Machine-learning estimates, not calculations

[ML-r2SCAN+rVV10] P63/mmc SrAgP(0001) on Fd-3m C(111): work per unit area to separate the interface into two free surfaces = 2.42 J/m²
[ML-r2SCAN+rVV10] niobium digermanide (0001)/PdCu3 (100) interface: work per unit area to separate the interface into two free surfaces = 3.29 J/m²